cubic HfNiRhSn intermetallic [F-43m] | ML-r2SCAN | absorptive part of the interband relative permittivity at 1 eV 20.9
AgAu2F6 [P-1], at 300 K | ML-r²SCAN+U | percent of heat-carrying phonon scattering due to four-phonon processes 16.3
tetragonal mercury indium sulfide (HgIn2S4) [I-42m] | ML-r²SCAN + spin-orbit coupling | r²SCAN energy gap with spin-orbit interaction 1.42 eV
monoclinic BiMgTaO5 (bismuth magnesium tantalum oxide) [P21/c] | ML-HSE06 | estimated lowest direct bandgap including spin-orbit interaction 4.50 eV
InOBr [P4/nmm] | ML-r2SCAN | shear sound velocity 2.02 km/s
orthorhombic Ca3 I2 Ni1 Sc1 Sn1 [Imm2] | ML-r2SCAN | wavelength of the reflectance dip 501 nm
Os(0001) on LaGaO3(120) (orthorhombic perovskite structure) | ML-r²SCAN+rVV10 | separation between the metal and substrate slabs 1.81 Å
hexagonal LaPdIrIn intermetallic [P-6m2] | ML-r2SCAN | solar absorptance αs (opaque) 40.6 %